Neither calculated nor measured, every value below is a machine-learned model's estimate of what the named method would find. Some random noise has been added.

ML-HSE predicts the binding energy (positive if they attract) (between neutral defects) for the B-Na pair (B$_{\mathrm{i}}$–Na$_{\mathrm{i}}$) in 3C-carborundum (F-43m) to be about 1.0 eV.
Result for C substituting for Si sitting between the amorphous Y0.8Al0.2O1.5 film and the Si(100) surface (remark: an idealized interface; a learned potential made the glass), ML-r²SCAN level, best-site segregation energy: about -1.34 eV.
Within the ML-r2SCAN+rVV10 approximation, the separation energy per unit area (after relaxation, impurity kept on the side that minimizes the energy) for MgO(001) coated with CoAl(110), with Cl at 0.20 monolayer coverage at the boundary (remark: this method failed a lab check: a work of adhesion's change between two substrates) takes the value 0.5 J m⁻².
Note that the ML-r2SCAN+rVV10 work of separation (relaxed, with the impurity staying on whichever surface gives the lower energy) for a film of TiN(001) on tetragonal zirconia-type HfO2(101) with F at a coverage of 0.20 ML at the interface (remark: this method failed a lab check: a work of adhesion's change between two substrates) is 1.5 J m⁻².
We consider Mg (hcp) on Si(110) with interstitial W at the interface (remark: an idealized interface), for which the ML-r²SCAN segregation energy per atom (most stable interface position minus a position inside the semiconductor) is -1.9 eV.
Note that the ML-r²SCAN interfacial segregation energy for a single Cl interstitial located at the Ge(111)/NiSi boundary (remark: an idealized interface) is -3.0 eV.
Based on ML-r²SCAN, the best-site segregation energy for one Fe atom in an interstitial position at the Si(100) face beneath a layer of amorphous Ga2O3 (remark: an idealized interface; a learned potential made the glass) is estimated at 0.3 eV.
With the ML-HSE functional, the complex binding energy (neutral pair from neutral constituents, energy released on pairing) for the sulfur-fluorine pair (S_Si–F_Si) in zinc blende GeSi (compositionally ordered alloy) works out to 1.60 eV.
Q: What is the ML-r2SCAN+rVV10 interfacial work of separation for the interface between Ag(111) and Ti-terminated Ti5Si3(0001) containing P at an areal density of 4.2 nm^-2 (remark: this method has passed no lab check, and failed one on pairs that react)? A: about 1.7 J m⁻².
If ML-HSE is used for a single O interstitial added to a vacancy with four As on neighbouring lattice sites in diamond-cubic Ge, the resulting capture energy (drop in energy on adding one neutral interstitial to the neutral cluster) is 0.38 eV.
System: the Cu(111)/corundum-type In2O3(0001) interface after the addition of F at a coverage of 3/4 ML (remark: this method failed a lab check: a work of adhesion's change between two substrates); functional: ML-r2SCAN+rVV10; work of separation (relaxed separated slabs minus the joined interface, per unit area, with the impurity on its preferred side): about 0.9 J m⁻².
